| Compound | Space group | Functional | Remark | Highest optical phonon frequency at Γ [1/cm] |
|---|---|---|---|---|
| ordered Mg₀.₆Zn₀.₄NiGe | P4/nmm, tetragonal | ML-DFT-r2SCAN | without LO-TO splitting | 290 |
| KSmF₄ | Pnma, orthorhombic | ML-DFT-r2SCAN | without LO-TO splitting | 435 |
| Sr₂SnPBrOF₂ | P-1, triclinic | ML-DFT-r2SCAN | without LO-TO splitting | 700 |
| Ni3(SbO4)2 | Cmce | ML-r2SCAN+U | without LO-TO splitting | 774 |
| AgSb₂S₂NF₁₂ | P-1, triclinic | ML-DFT-r2SCAN | without LO-TO splitting | 1295 |
| CsO₃ | P2₁/c, monoclinic | ML-DFT-r2SCAN | without LO-TO splitting | 1102 |
| La₂Si₃AlN₆ | P1, triclinic | ML-DFT-PBEsol | without LO-TO splitting | 939 |
| Al₂SnS | I-42d, tetragonal | ML-r2SCAN+rVV10 | without LO-TO splitting | 396 |
| Ba₄Sc₂Te₃O₄ | P1, triclinic | ML-DFT-r2SCAN | without LO-TO splitting | 577 |
| Rb₂Pu₂MoO₈ | C2/c, monoclinic | ML-DFT-r2SCAN | without LO-TO splitting | 795 |
| Ra₃Ti₂O₇ | Fmm2, orthorhombic | ML-DFT-r2SCAN | without LO-TO splitting | 613 |
| Sr₁₂Be₁₇O₂₉ | F-43m, cubic | ML-DFT-r2SCAN | without LO-TO splitting | 1074 |
| MgTiMoO₆ | P4₂nm, tetragonal | ML-DFT-r2SCAN | without LO-TO splitting | 858 |
| AgRhO2 | P63/mmc | ML-DFT-r2SCAN | without LO-TO splitting | 628 |
| Ba₂V₂Fe₉Ag₃O₃₁ | P-1, triclinic | ML-r2SCAN+U | without LO-TO splitting | 842 |
| ZnGa₂S₂Se₂ | P1, triclinic | ML-r2SCAN+rVV10 | without LO-TO splitting | 345 |